In place of calculations or measurements, all entries below give a machine-learned model's estimate of what the named method would yield. Some random noise has been added.

In ML-estimated r2SCAN, the separation energy per unit area (after relaxation, impurity kept on the side that minimizes the energy) associated with In(101) on B-type pentoxide-type Ta2O5(111) with 3.0 atoms of H per square nanometre between them (remark: not checked against measurements) is 0.6 J/m².
As for Pd(001) deposited over 0.15 ML of N on rock salt-type NbN(001) (remark: not checked against measurements), the film-substrate work of separation (including relaxation, with the impurity remaining on the surface where it is more stable) with ML-estimated r2SCAN comes out at 2.2 J/m².
Density functional theory with ML-estimated r2SCAN puts the interfacial dopant segregation energy for interstitial B at the interface of Ge(111) with an overlayer of VSi2 (CrSi2 type) (remark: an idealized interface) at about -3.81 eV.
The short answer is that the ML-estimated HSE06 total binding energy (fully separated minus clustered, neutral charge states throughout) for a cluster of three S and one C substituted next to a vacancy in Ge (Fd-3m) is 6.89 eV.
If ML-estimated HSE06 is used for one Mn atom in an interstitial position adjacent to Nb at an interstitial site in SiGe, ordered as zinc blende (the real alloy is random), the resulting binding energy (energy released when two neutral defects form a neutral pair) is about 1.2 eV.
For an overlayer of Rh(111) on lithium niobate-type LiTaO3(10-10) with N at an areal density of 7.1 nm^-2 at the buried interface (remark: this method failed a lab check: a work of adhesion's change between two substrates), the relaxed interfacial work of separation expected from ML-estimated r2SCAN+rVV10 is about 0.6 J/m2.
The ML-estimated HSE06 interstitial trapping energy for a single Ag interstitial attached to a dopant-vacancy complex of composition P3V in germanium (remark: all defects neutral) is about 3.85 eV.
Density functional theory with ML-estimated r2SCAN puts the impurity-modified work of separation for the Nb(110)/SnO2(100) (rutile structure) interface after the addition of 0.58 ML of N (remark: not checked against measurements) at 1.8 J/m2.
With the ML-estimated HSE06 functional, the neutral-state binding energy for the Co interstitial in the first coordination shell of substitutional Fe in germanium works out to 1.6 eV.
For an interface between amorphous Ta0.8Zr0.2O2.4 and SiGe3(001) containing the B_Si substitutional defect (remark: an idealized interface; a learned potential made the glass), we find the ML-estimated r2SCAN solute segregation energy (energy with the dopant at its preferred interface site less that with it in the semiconductor) to be about -0.2 eV.
Q: What is the ML-estimated r2SCAN+rVV10 relaxed work of adhesion for NiAl(110) on TiC(110) (rock salt structure) with S at a coverage of 3/4 ML where the two meet (remark: this method has passed no lab check, and failed one on pairs that react)? A: about 1.75 J/m2.
For the relaxed separation work (lower of the values for leaving the impurity on the film or on the substrate) of Ru(0001) bonded to BaO-ended cubic perovskite-type BaZrO3(001) with 3/4 ML of B in between (remark: not checked against measurements), ML-estimated r2SCAN yields 1.9 J/m².
In the case of the interface between Ba(110) and bixbyite-type Sc2O3(110) containing an amount of F equivalent to 0.88 ML (remark: this method failed a lab check: a work of adhesion's change between two substrates), the relaxed separation energy per unit area from ML-estimated r2SCAN+rVV10 is 1.2 J/m2.
The ML-estimated r2SCAN relaxed adhesion energy (work per area to split the interface, minimized over which surface keeps the impurity) for the Sn(100)/CoSi2(110) (fluorite structure) stack with an amount of N equivalent to 1.17 ML between the layers (remark: not checked against measurements) is about 0.08 J/m².
Question: For the nearest-neighbour configuration of the Ca_Ge substitutional defect and the Al_Ge substitutional defect in germanium, what is the neutral-state binding energy in ML-estimated HSE06? Answer: 1.0 eV.
Density functional theory with ML-estimated r2SCAN puts the interfacial work of separation (both surfaces relaxed, impurity retained by the one that binds it more strongly) for Pt(111) on Li2O(111) (antifluorite structure) with B impurities at 1.3e15 cm⁻² between them (remark: not checked against measurements) at 1.23 J/m².
